These calculated values have been blurred a little, so none is exact

| Compound | Symmetry | Case | Theory | Remark | Result |
|---|---|---|---|---|---|
| rutile germanium oxide | No. 136 | oxygen vacancy neighboring substitutional fluorine on the oxygen site (VO–FO) | approximate HSE06 | at or just beyond a band edge in HSE06 | (0/-1) charge transition level above the VBM 4.31 eV |
| monoclinic HfO2 | P21/c | N on O's site next to Nb on Hf's site | approximate HSE06 | the host may rearrange around N_O–Nb_Hf(+4) | (+4/+3) charge transition level above the VBM 1.15 eV |
| zinc-blende GaAs | F-43m | Se on As's site next to a vacancy of As | approximate HSE06 | the host may rearrange around Se_As–v_As(0); Se_As–v_As(-2) can rearrange into a lower defect; Se_As–v_As can rearrange into a lower defect | (0/-2) charge transition level above the VBM 0.82 eV |
| cubic scandium(III) oxide | - | substitutional nitrogen on the oxygen site (NO) | approximate HSE06 | - | (0/-1) charge transition level above the VBM 1.68 eV |
| α-quartz silicon dioxide | No. 154 | substitutional boron on the silicon site neighboring substitutional boron on the silicon site (BSi–BSi) | approximate HSE06 | the host may rearrange around B_Si–B_Si(0) | (0/-1) charge transition level above the VBM 2.98 eV |
| diamond-cubic Ge | Fd-3m | As on Ge's site next to As on Ge's site | approximate HSE06 | - | (+2/+1) charge transition level above the VBM 0.42 eV |
| hafnon (hafnium orthosilicate) | - | oxygen vacancy neighboring substitutional boron on the silicon site (VO–BSi) | approximate HSE06 | - | (+1/0) charge transition level above the VBM 4.9 eV |
| α-calcium fluoride | - | fluorine self-interstitial neighboring substitutional oxygen on the fluorine site ($\mathrm{F_{i}}$–$\mathrm{O_{F}}$) | approximate HSE06 | - | (0/-1) charge transition level above the VBM 4.27 eV |
| zinc blende boron nitride | - | nitrogen vacancy neighboring substitutional carbon on the boron site (VN–CB) | approximate HSE06 | C_B–v_N can rearrange into a lower defect | (+2/+1) charge transition level above the VBM 2.48 eV |
| beta-silicon nitride | - | substitutional titanium on the silicon site neighboring a silicon-on-nitrogen antisite defect (TiSi–SiN) | approximate HSE06 | - | (0/-2) charge transition level above the VBM 3.75 eV |
| diamond cubic Si | Fd-3m | Ge on Si's site next to Pt on Si's site | approximate HSE06 | - | (0/-1) charge transition level above the VBM 0.67 eV |
| HZO | No. 7 | substitutional titanium on the hafnium site neighboring substitutional aluminum on the hafnium site (TiHf–AlHf), ordered alloy structure | approximate HSE06 | Al_Hf–Ti_Hf can rearrange into a lower defect | (-2/-3) charge transition level above the VBM 5.03 eV |
| monoclinic ZrO2 | P21/c | C on O's site next to Ga on Zr's site | approximate HSE06 | - | (+1/-3) charge transition level above the VBM 3.56 eV |
| wurtzite beryllia | No. 186 | substitutional lithium on the beryllium site neighboring substitutional lithium on the beryllium site (LiBe–LiBe) | approximate HSE06 | - | (0/-1) charge transition level above the VBM 0.78 eV |
| gallium(III) nitride | - | gallium self-interstitial neighboring substitutional boron on the gallium site ($\mathrm{Ga_{i}}$–$\mathrm{B_{Ga}}$) | approximate HSE06 | the host may rearrange around B_Ga–Ga_i(-1) | (0/-1) charge transition level above the VBM 3 eV |
| romarchite (stannous oxide) | - | substitutional nitrogen on the oxygen site neighboring substitutional indium on the tin site (NO–InSn) | approximate HSE06 | - | (0/-1) charge transition level above the VBM -0.11 eV |
| 3C-SiC | F-43m | B on C's site next to P on Si's site | approximate HSE06 | - | (+1/0) charge transition level above the VBM 0.3 eV |
| β-Ga2O3 | C2/m | interstitial O | approximate HSE06 | - | (0/-2) charge transition level above the VBM 3.77 eV |
| IGZO | No. 10 | oxygen vacancy neighboring substitutional nitrogen on the oxygen site (VO–NO), ordered alloy structure | approximate HSE06 | N_O–v_O(+6) may not be converged; the host may rearrange around N_O–v_O(+4); N_O–v_O(+4) may not be converged | (+6/+4) charge transition level above the VBM 0.51 eV |
| aluminum nitride | - | substitutional zinc on the aluminum site (ZnAl) | approximate HSE06 | - | (0/-1) charge transition level above the VBM 0.71 eV |
| tungstenite (tungsten disulphide) | No. 194 | tungsten–sulfur divacancy (VW–VS) | approximate HSE06 | v_S–v_W(-3) may not be converged; at or just beyond a band edge in HSE06 | (-2/-3) charge transition level above the VBM 1.45 eV |
| rutile TiO2 | P42/mnm | Ga on Ti's site next to interstitial H | approximate HSE06 | sensitive to the host's soft mode | (0/-1) charge transition level above the VBM 3.11 eV |
| zinc blende ZnS | No. 216 | sulfur vacancy neighboring substitutional chlorine on the sulfur site (VS–ClS) | approximate HSE06 | the host may rearrange around Cl_S–v_S(0); the host may rearrange around Cl_S–v_S(-1) | (0/-1) charge transition level above the VBM 3.49 eV |
| bixbyite indium sesquioxide | - | substitutional nitrogen on the oxygen site neighboring substitutional magnesium on the indium site (NO–MgIn) | approximate HSE06 | - | (+1/-1) charge transition level above the VBM 2 eV |
| indium(III) phosphide | - | phosphorus–indium divacancy (VP–VIn) | approximate HSE06 | - | (0/-2) charge transition level above the VBM 1.3 eV |
| sapphire (aluminium oxide) | - | aluminum vacancy neighboring substitutional fluorine on the oxygen site (VAl–FO) | approximate HSE06 | F_O–v_Al(+3) can rearrange into a lower defect; the host may rearrange around F_O–v_Al(+3); the host may rearrange around F_O–v_Al(+2) | (+3/+2) charge transition level above the VBM 0.04 eV |
| tetragonal strontium titanium oxide | - | interstitial hydrogen atom neighboring an interstitial hydrogen atom ($\mathrm{H_{i}}$–$\mathrm{H_{i}}$) | approximate HSE06 | sensitive to the host's soft mode; the perfect host can distort, which the reference lacks; at or just beyond a band edge in HSE06 | (+2/0) charge transition level above the VBM 3.75 eV |
| cubic yttrium(III) oxide | - | substitutional zirconium on the yttrium site neighboring substitutional aluminum on the yttrium site (ZrY–AlY) | approximate HSE06 | - | (+2/+1) charge transition level above the VBM 0.98 eV |